These calculated values have been blurred a little, so none is exact.

Based on approximate HSE06, the metastable ε(-/0) − E<sub>v</sub> for F on O's site next to Y on Hf's site in HfSiO4 (I41/amd) is estimated at 6.3 eV.
When C replacing Ge in layer 1 at an amorphous Ti<sub>0.50</sub>(Si,Ge)0.50 contact to Si<sub>0.5</sub>Ge<sub>0.5</sub> (sample 13, site 3, nearest neighbours: 3 Ti, 1 Ge, 1 Si) is treated with approximate HSE06 + SOC, the segregation energy E<sub>seg</sub> from the bulk is about -0.09 eV.
The conduction band offset E<sub>c</sub>(MnS) − E<sub>c</sub>(NbRuSb) for a MnS(100)/NbRuSb(110) junction, according to approximate r2SCAN+rVV10 with HSE06 band edges, is 1.20 eV.
Here the valence band offset E<sub>v</sub>(MoSeTe) − E<sub>v</sub>(InSe) for monolayer InSe stacked on monolayer MoSeTe (remark: this method failed a lab check: barrier for holes) is given by approximate r2SCAN+rVV10 with HSE06 band edges as about 2.0 eV.
Method: approximate HSE06 + SOC; property: conduction band offset E<sub>c</sub>(In<sub>0.375</sub>Al<sub>0.625</sub>As<sub>0.625</sub>P<sub>0.375</sub>) − E<sub>c</sub>(Al<sub>0.125</sub>Ga<sub>0.875</sub>P<sub>0.875</sub>Sb<sub>0.125</sub>); structure: the junction between Al<sub>0.125</sub>Ga<sub>0.875</sub>P<sub>0.875</sub>Sb<sub>0.125</sub> and In<sub>0.375</sub>Al<sub>0.625</sub>As<sub>0.625</sub>P<sub>0.375</sub> grown on AlAs<sub>0.875</sub>P<sub>0.125</sub>(001); value: about 0.0 eV.
Here the unrelaxed interfacial cleavage energy for single-layer BiOCl in contact with RuAl(110) is given by approximate r2SCAN+rVV10 as 0.21 J/m2.
The approximate PBE0 result for the pair binding energy (energy cost of separating the pair) for Ca<sub>Al</sub><sup>•</sup> + Ti<sub>Al</sub><sup>•</sup> ⇌ (Ca<sub>Al</sub>-Ti<sub>Al</sub>)<sup>••</sup> of the Ti–Ca complex (Ti<sub>Al</sub>–Ca<sub>Al</sub>) in sapphire (alumina) is 0.11 eV.
Applied to C on O's site next to Sn on Ga's site in beta-Ga2O3 (C2/m) (remark: C_O–Sn_Ga(+5) may not be converged), approximate r2SCAN gives the metastable ε(4+/5+) − E<sub>v</sub> as about 1.1 eV.
The entry for monolayer Mo<sub>0.25</sub>W<sub>0.75</sub>Te<sub>2</sub> stacked on monolayer MoSe<sub>2</sub> (remark: this method failed a lab check: barrier for holes) records the approximate r2SCAN+rVV10 with HSE06 band edges valence band offset E<sub>v</sub>(MoSe<sub>2</sub>) − E<sub>v</sub>(Mo<sub>0.25</sub>W<sub>0.75</sub>Te<sub>2</sub>) as -0.64 eV.
Going by approximate HSE06, the migration barrier within the (0 0 1) plane for interstitial O (O<sub>i</sub>) diffusion in hexagonal boron nitride (charge state -2) should be 0.1 eV.
[approximate r2SCAN] The partition energy in Al<sub>0.25</sub>Ga<sub>0.75</sub>N relative to GaN for Mg in place of Al or Ga at the interface of Al0.25Ga0.75N on GaN(0001) (2.85×10¹⁴ per cm²) is about 0.02 eV.
System: interfacial B occupying Ga or In lattice sites in the In<sub>0.5</sub>Ga<sub>0.5</sub>P/GaAs(001) heterostructure (0.78×10¹⁴ per cm²); functional: approximate r2SCAN; change in band lineup (In<sub>0.5</sub>Ga<sub>0.5</sub>P minus GaAs): 0.00 eV.
The approximate r2SCAN+rVV10 with HSE06 band edges conduction band offset E<sub>c</sub>(In<sub>2</sub>Se<sub>3</sub>-oct) − E<sub>c</sub>(HfS<sub>3</sub>) for monolayer In2Se3-oct stacked on monolayer HfS<sub>3</sub> is -0.60 eV.
For the Ca–C complex (Ca<sub>Zr</sub>–C<sub>O</sub>) in monoclinic zirconia (P2<sub>1</sub>/c) (remark: the host may rearrange around Ca_Zr(0)), the approximate HSE06 pair binding energy (energy cost of separating the pair) for neutral defects is 4.8 eV.
